Surrogate-model predictions

Crystal  Method  Remark  Work of separation [J/m²]
Pm-3m ZrIr3(111) on F-43m InSb(111)A  surrogate r2SCAN+rVV10  this method failed a lab check: work of separation  2.3
AgMg(110) bonded to Ta-terminated ε-TaN-type TaN(0001)  surrogate r2SCAN+rVV10  this method has passed no lab check, and failed one on pairs that react  3.6